A fitted model's guesses.

## RhLiO2 in R3c
ML-r2SCAN shifted to the HSE06 gap results
threshold energy for direct absorption of 10 per micrometer: 3.5 eV

## SnRu2Mg in P6_3/mmc
ML-r2SCAN meta-GGA results
−ε1/ε2 at 633 nm: 0.2

## SnGa4S7 in Pc
ML-HSE06 hybrid DFT results
double refraction: 0.09

## B3H19C17O7 in Ccc2
ML-r2SCAN+rVV10 results
effective hole mass for density of states calculations: 9 m0

## Al2TeSe in I4_1/amd
ML-r2SCAN+rVV10 results
√⟨v_F²⟩: 7.8 ×10⁵ m/s

## Pb(001) on TaN(001) (rock salt structure)
ML-r2SCAN+rVV10 results
remark: this method failed a lab check
Young's contact angle: 0 deg

## Tm4Sc8In3Cu2Pd in P-4
ML-r2SCAN+U results
real relative permittivity (n² − k²) at 633 nm: -3

## Ni3In2Al in P4/mmm
ML-r2SCAN meta-GGA results
interband part of Im ε(ω) at a photon energy of 1.25 eV: 6

## MgRb2F6 in P-3m1
ML-r2SCAN shifted to the HSE06 gap results
RI (long-wavelength limit): 1.56

## Sc6Bi2Sb in P-62m
ML-r2SCAN meta-GGA results
longitudinal sound velocity vL: 4.5 km/s

## film of NbRh3 (111) on SrN2O6 (100)
ML-r2SCAN+rVV10 results
minimum distance across the interface d_min: 1.9 angstrom

## SnCa2S3 in Immm, at 300 K
ML-r2SCAN meta-GGA results
heat-capacity-weighted anharmonic linewidth-to-frequency ratio in percent: 4.3